Within ML-r2SCAN+rVV10, SiC(111)B [F-43m] with an AgCl(100) overlayer (remark: this method failed a lab check) is found to have an interfacial work of separation of 1.74 J/m^2.
Within ML-r2SCAN+rVV10, MnS(100) with a BaTiF<sub>6</sub>(10-10) overlayer (remark: this method failed a lab check) is found to have an interfacial work of separation of 0.37 J/m^2.